Learned estimates of DFT results for materials that may not exist (not simulated directly):

formula & symmetry & theory & formation enthalpy [eV atom⁻¹] \\
\hline
C$_{19}$H$_{20}$O$_4$ & P1 & ML-r2SCAN+rVV10 & -0.19 \\
Ba$_{24}$Ir$_7$O$_{40}$Ti & I$\bar{4}$m2 & ML-r2SCAN0 & -2.44 \\
NiBiS4 & C2/m & ML-r2SCAN+rVV10 & -0.24 \\
MoO$_6$PbSn & P$\bar{1}$ & ML-r2SCAN & -1.86 \\